Predictions of a model fitted to DFT

compound	method	ρ_mass [g/cm^3]
amorphous SiAsS (atomic ratio Si:As:S = 15:10:75)	an ML model of a learned potential	2.01
amorphous Ge₁₂.₈Al₁₂La₇.₇Mg₆.₂O₆₁.₃	an ML model of a learned potential	4.07
amorphous GaGeSbSe (atomic ratio Ga:Ge:Sb:Se = 5:7:9:79)	an ML model of a learned potential	4.43
amorphous GeSbTeS (atomic ratio Ge:Sb:Te:S = 15:24:16:45)	an ML model of a learned potential	4.14
amorphous Ge17Ga7S76	an ML model of a learned potential	2.40
amorphous Mg₁₅.₇Si₁₁.₉Sr₈.₉Al₆O₅₇.₄	an ML model of a learned potential	3.20
amorphous Ga–Mg–Sc–O–N (23.1 at.% Ga, 10.5 at.% Mg, 10 at.% Sc, 48.4 at.% O and 7.9 at.% N)	an ML model of a learned potential	3.95
amorphous GeAsTe (atomic ratio Ge:As:Te = 22:15:63)	an ML model of a learned potential	5.25
amorphous Si56Al44 oxynitride with 37% N	an ML model of a learned potential	2.78
amorphous GeSbS (atomic ratio Ge:Sb:S = 40:9:51)	an ML model of a learned potential	3.66
amorphous GeSiTe (atomic ratio Ge:Si:Te = 32:8:60)	an ML model of a learned potential	5.08
amorphous Ge47Te53	an ML model of a learned potential	5.46
amorphous Ta40Si35Y25 oxynitride with 13% N	an ML model of a learned potential	5.45
amorphous AsTe (atomic ratio As:Te = 36:64)	an ML model of a learned potential	5.50
amorphous GeAsTeSe (atomic ratio Ge:As:Te:Se = 31:17:24:28)	an ML model of a learned potential	4.76
amorphous GaAlTeSe (atomic ratio Ga:Al:Te:Se = 16:15:54:15)	an ML model of a learned potential	4.91
amorphous Mg75Al13Si12 oxide	an ML model of a learned potential	2.87
amorphous As11Si5S84	an ML model of a learned potential	2.16
amorphous GeSiTeSe (atomic ratio Ge:Si:Te:Se = 23:10:29:38)	an ML model of a learned potential	4.35
amorphous GeSiSbSe (atomic ratio Ge:Si:Sb:Se = 19:8:11:62)	an ML model of a learned potential	4.22
amorphous arsenic-tellurium-selenium-sulfur (7 at.% As, 59 at.% Te, 29 at.% Se and 5 at.% S)	an ML model of a learned potential	5.18
amorphous Si₂₉.₈Sr₃.₉Mg₁.₄O₆₄.₉	an ML model of a learned potential	2.48
amorphous AsSbSe (atomic ratio As:Sb:Se = 8:4:88)	an ML model of a learned potential	4.23
amorphous Ge22Si8S70	an ML model of a learned potential	2.10
amorphous SiSe (atomic ratio Si:Se = 47:53)	an ML model of a learned potential	3.15
amorphous SiAs (atomic ratio Si:As = 66:34)	an ML model of a learned potential	3.81
amorphous AlAsSeS (atomic ratio Al:As:Se:S = 8:33:28:31)	an ML model of a learned potential	3.58
amorphous Si–La–Al–O–N (24.8 at.% Si, 12.2 at.% La, 2.4 at.% Al, 38.8 at.% O and 21.8 at.% N)	an ML model of a learned potential	4.10
amorphous Sr41La34Si25 oxide	an ML model of a learned potential	4.73
amorphous Ga8Si13Se62Te17	an ML model of a learned potential	4.14
amorphous As oxynitride with 39% N	an ML model of a learned potential	3.96
amorphous Si₂₅.₂Al₆.₉Ti₂.₄O₆₅.₅	an ML model of a learned potential	2.28